{"formula": "amorphous Co47Nb37Al16 oxide", "xc": "ML-r2SCAN with HSE06's shift", "remark": "a learned potential made the glass; this method failed a lab check", "predicted band gap energy by the Tauc method [eV]": 4.11}
{"formula": "Se16Te40W44 glass", "xc": "ML-r2SCAN with HSE06's shift", "remark": "a learned potential made the glass; this method failed a lab check", "predicted band gap energy by the Tauc method [eV]": 1.59}
{"formula": "Si0.46Sn0.31Ti0.2Al0.03OxNy glass (N/(N+O) = 0.49)", "xc": "ML-r2SCAN with HSE06's shift", "remark": "a learned potential made the glass; this method failed a lab check", "predicted band gap energy by the Tauc method [eV]": 3.00}
{"formula": "As29Ge12Se59 glass", "xc": "ML-r2SCAN with HSE06's shift", "remark": "a learned potential made the glass; this method failed a lab check", "predicted band gap energy by the Tauc method [eV]": 1.64}
{"formula": "Si0.57Al0.3B0.13OxNy glass (N/(N+O) = 0.32)", "xc": "ML-r2SCAN with HSE06's shift", "remark": "a learned potential made the glass; this method failed a lab check", "predicted band gap energy by the Tauc method [eV]": 5.50}
{"formula": "B0.61Si0.22Y0.17OxNy glass (N/(N+O) = 0.43)", "xc": "ML-r2SCAN with HSE06's shift", "remark": "a learned potential made the glass; this method failed a lab check", "predicted band gap energy by the Tauc method [eV]": 4.74}
{"formula": "Na0.34Hf0.32Ta0.29La0.05O1.61 glass", "xc": "ML-r2SCAN with HSE06's shift", "remark": "a learned potential made the glass; this method failed a lab check", "predicted band gap energy by the Tauc method [eV]": 5.07}
{"formula": "As42Se25Ta23Te10 glass", "xc": "ML-r2SCAN with HSE06's shift", "remark": "a learned potential made the glass; this method failed a lab check", "predicted band gap energy by the Tauc method [eV]": 1.44}